Machine-learning estimates, not calculations

We ran ML-estimated r2SCAN+rVV10 on yttrium antimonide (100)/manganese(II) fluoride (110) (remark: this method failed a lab check: work of separation) and found that its ideal work of separation (W_sep) is 1.01 J/m2.
When titanium disilicide (021) (Cmcm)/nickel monoaluminide (110) is calculated with ML-estimated r2SCAN+rVV10, the ideal work of separation (W_sep) is 2.57 J/m2.
We ran ML-estimated r2SCAN+rVV10 on NaErS₂(0001)/RbHoS₂(0001) and found that its ideal work of separation (W_sep) is 1.2 J/m2.
When SrHg(110)/pentatungsten trisilicide (110) is calculated with ML-estimated r2SCAN+rVV10, the ideal work of separation (W_sep) is 2.06 J/m2.
We ran ML-estimated r2SCAN+rVV10 on Fm-3m LuS(100) on P21212 Pd7Se4(100) and found that its ideal work of separation (W_sep) is 2.61 J/m2.
We ran ML-estimated r2SCAN+rVV10 on P4/mmm CoPt(100) on P4/mbm Nb3B2(110) and found that its ideal work of separation (W_sep) is 5.01 J/m2.
When TbMg(111)/La₄Ti₃O₁₂(0001) is calculated with ML-estimated r2SCAN+rVV10 (remark: this method failed a lab check: work of separation), the ideal work of separation (W_sep) is 2.09 J/m2.
We ran ML-estimated r2SCAN+rVV10 on trinickel phosphide (110)/palladium(111) and found that its ideal work of separation (W_sep) is 3.21 J/m2.
We ran ML-estimated r2SCAN+rVV10 on Ta₃Al₂C(100)/osmium(0001) and found that its ideal work of separation (W_sep) is 4.89 J/m2.
When V₃Sn(100)/sodium lutetium sulfide (10-14) is calculated with ML-estimated r2SCAN+rVV10 (remark: this method failed a lab check: work of separation), the ideal work of separation (W_sep) is 1.17 J/m2.
We ran ML-estimated r2SCAN+rVV10 on I4/m Nb5Te4(110) on P63/mmc PdTe(0001) and found that its ideal work of separation (W_sep) is 1.16 J/m2.
We ran ML-estimated r2SCAN+rVV10 on calcium(111)/calcium hexaboride-structured lanthanum hexaboride (111) (remark: this method has passed no lab check, and failed one on pairs that react) and found that its separation work is 1.63 J/m2.
We ran ML-estimated r2SCAN+rVV10 on I4/mmm TaNi2(110) on Pm-3m LiTl(110) and found that its ideal work of separation (W_sep) is 2.21 J/m2.
When Nb₂Se(001)/Y₄C₅(110) is calculated with ML-estimated r2SCAN+rVV10, the ideal work of separation (W_sep) is 1.53 J/m2.
We ran ML-estimated r2SCAN+rVV10 on R-3m PdCoO2(0001) on P-6m2 MoC(10-10) and found that its ideal work of separation (W_sep) is 5.35 J/m2.
When tantalum hemicarbide (01-11)/ruthenium aluminide (110) is calculated with ML-estimated r2SCAN+rVV10, the ideal work of separation (W_sep) is 4.43 J/m2.
When YPt₂(100)/rhombohedral lanthanum aluminate (01-12) is calculated with ML-estimated r2SCAN+rVV10 (remark: this method failed a lab check: work of separation), the ideal work of separation (W_sep) is 3.27 J/m2.
When Cmcm BaPd(010) on P63mc BeO(10-10) is calculated with ML-estimated r2SCAN+rVV10 (remark: this method failed a lab check: work of separation), the ideal work of separation (W_sep) is 0.82 J/m2.
We ran ML-estimated r2SCAN+rVV10 on tungsten carbide (11-20)/calcium orthovanadate (11-2) (remark: this method failed a lab check: work of separation) and found that its ideal work of separation (W_sep) is 1.97 J/m2.
When platinum(110)/copper(I) sulfide (100) is calculated with ML-estimated r2SCAN+rVV10 (remark: this method failed a lab check: work of separation), the ideal work of separation (W_sep) is 2.16 J/m2.
When niobium-tin(100)/TmTl(100) is calculated with ML-estimated r2SCAN+rVV10, the ideal work of separation (W_sep) is 3.07 J/m2.
We ran ML-estimated r2SCAN+rVV10 on CuAu₃(111)/Rb₂P₃(001) (remark: this method failed a lab check: work of separation) and found that its ideal work of separation (W_sep) is 0.61 J/m2.
We ran ML-estimated r2SCAN+rVV10 on copper(110)/VFeSb(110) (remark: this method failed a lab check: work of separation) and found that its ideal work of separation (W_sep) is 2.74 J/m2.
We ran ML-estimated r2SCAN+rVV10 on PtCoO₂(11-20)/scandium trialuminide (100) and found that its ideal work of separation (W_sep) is 3.52 J/m2.
When titanium disilicide (001) (Cmcm)/nickel germanide (001) is calculated with ML-estimated r2SCAN+rVV10, the ideal work of separation (W_sep) is 2.23 J/m2.
When titanium(0001)/rock salt-structured sodium fluoride (110) is calculated with ML-estimated r2SCAN+rVV10 (remark: this method failed a lab check: a work of adhesion's change between two substrates), the separation work is 1.41 J/m2.
We ran ML-estimated r2SCAN+rVV10 on SrSn(111)/V₃S(110) and found that its ideal work of separation (W_sep) is 1.46 J/m2.
When P63/mmc Mg(10-11) on P41212 SiO2(001) is calculated with ML-estimated r2SCAN+rVV10 (remark: this method failed a lab check: work of separation), the ideal work of separation (W_sep) is 2.06 J/m2.
We ran ML-estimated r2SCAN+rVV10 on calcium(110)/scandium diboride (11-20) and found that its ideal work of separation (W_sep) is 2.19 J/m2.
When copper(001)/C-terminated antiperovskite-structured Ti₃AlC(001) is calculated with ML-estimated r2SCAN+rVV10 (remark: this method has passed no lab check, and failed one on pairs that react), the separation work is 2.87 J/m2.
We ran ML-estimated r2SCAN+rVV10 on PrHg(111)/NbRh₃(100) and found that its ideal work of separation (W_sep) is 3.33 J/m2.
We ran ML-estimated r2SCAN+rVV10 on Ni₃Sn₄(100)/NaErS₂(10-14) (remark: this method failed a lab check: work of separation) and found that its ideal work of separation (W_sep) is 1.25 J/m2.